Crystal; Theory; Remark; Result
amorphous Ni59La41; ML-r2SCAN; a learned potential made the glass; formation energy E_f -0.2 eV atom⁻¹
largely disordered CdZr electrode on a-ZrO2; ML-r2SCAN; "a learned potential made the glass; this method failed a lab check"; effective workfunction Φ_eff 3.6 eV